Task: estimate the ML-r²SCAN result for crystalline Ta3ScN4 on top of SiO2 (remark: a learned potential made the glass).
Answer: unrelaxed work of separation 0.78 J/m²

Q: What does ML-HSE06 give for orthorhombic Hf3MoN6 in Cmc2_1, no. 36?
A: The estimated band gap is 2.44 eV.

Q: What does ML-r²SCAN give for the neutral point defect V_Cu in orthorhombic CuGe in Cmcm, no. 63 (Cu-rich conditions)?
A: The formation energy is 0.33 eV.

Task: estimate the ML-r²SCAN result for tetragonal GeMoSi3Ti(101) surface in P4mm, no. 99.
Answer: surface energy 1.88 J/m2

Q: What does ML-r2SCAN, quasi-harmonic to first order give for cubic CTa in Fm-3m, no. 225?
A: The mean linear thermal expansion at 300 K by r2SCAN is 6.0 10⁻⁶/K.

Task: estimate the ML-r2SCAN+rVV10 result for monolayer GaSe on RhTe2.
Answer: unrelaxed work of separation 0.26 J/m²

Q: What does ML-r²SCAN give for tetragonal Os3Rh16V14W(101) surface in I4/mmm, no. 139?
A: The work function is 4.35 eV.

Task: estimate the ML-r²SCAN result for Ta and Sn on each other's sites in Ta3Sn in Pmmn (charge: 0).
Answer: energy to exchange two nearby atoms 0.90 eV